Crystal & Space group & Case & Functional & Remark & Result \\
\hline
orthorhombic DyTm₂Hf₂GaSb₂(010) surface & Cmcm, no. 63 & - & ML-r²SCAN & - & adsorption energy of F by r2SCAN -2.8 eV \\
tetragonal Na₃Au₂(110) surface & P4₂/mnm, no. 136 & - & ML-PBEsol & - & surface energy 0.4 J/m² \\
orthorhombic InGa₂AlO₆ & Pna2₁, no. 33 & - & ML-r²SCAN & - & formation energy -2.3 eV per atom \\
orthorhombic Y₂MnSbO₇(001) surface & Imma, no. 74 & - & ML-r²SCAN+U & - & ionization energy 4.5 eV \\
NbRh/Si(001) & - & - & ML-r²SCAN with HSE06 band edges & this method failed a lab check & electron barrier 0.5 eV \\
β-Al0.25Ga1.75O3/β-Al0.75In0.5Ga0.75O3 on β-Al0.5Ga1.5O3(010) & - & - & an ML model of a dielectric-dependent hybrid + SOC & this method failed a lab check & hole barrier from the first layer into the second -0.1 eV \\
monoclinic Hf₃CoSi₃(201̄) surface & C2/m, no. 12 & - & ML-r²SCAN & - & work function 3.7 eV \\
amorphous Co₇₁Fe₁₀B₁₉ (at.%) & - & - & ML-r²SCAN & a learned potential made the glass & density 8.3 g/cm³ \\
amorphous H34N30Te17C19 at 2.217 g/cm³ & - & - & ML-r²SCAN+rVV10 & a learned potential made the glass & formation energy -0.1 eV/atom \\
orthorhombic MgB₂C₂ & Cmce, no. 64 & point defect Sc_Mg & ML-DD-RSH-CAM & further charges may be stable & transition level above valence band (0/-1) 2.1 eV \\
amorphous Nb₅₄Ge₂₇Se₁₉ (at.%) & - & - & ML-r²SCAN & a learned potential made the glass & static dielectric constant 18 \\
R3m InGaZnO4(11-20) on Cmcm KCuO2(010), fit 3 & - & - & ML-r²SCAN+rVV10 & this method failed a lab check & work of separation 0.6 J/m² \\
tetragonal Mg₂ZrPt₃ & P4/mmm, no. 123 & - & ML-r²SCAN & - & plasma frequency 5.9 eV \\
cubic Bi₃SbTe₃ & I4₁32, no. 214 & - & ML-r²SCAN & - & shear modulus 17 GPa \\
amorphous Ag₈Sb₃₀Se₆₂ (at.%) & - & - & ML-r²SCAN+rVV10 & a learned potential made the glass & density 5.4 g/cm³ \\
amorphous Sn₃₈Zr₂₇Te₂₀Se₁₅ (at.%) & - & - & ML-r²SCAN with HSE06's shift & a learned potential made the glass; this method failed a lab check & estimated Tauc gap 1.2 eV \\